Estimates, from a fitted model

ML-estimated heat of formation [eV/atom]:
TlCu1.8Fe0.2Se2 -0.27
Gd5In3 -0.55
ZnMgDyOF5 -3.57
Sn3Nb5 -0.27
BiCeSeBr4 -1.50
Ru10BaO15 (Cmce) -1.22
GeSeS4 -0.20
Zn10Zr7 -0.38